Rough figures, taken from calculations and perturbed at random

monoclinic hafnium dioxide in P2₁/c, nearest-neighbor Nᵢ–Nᵢ pair by approximate hybrid DFT (HSE06) -> transition level above valence band (-1/-2) 4.02 eV